Q: What does ML-r2SCAN give for Sr6AlZn7 [Fm-3m]?
A: The estimated band gap is 0.00 eV.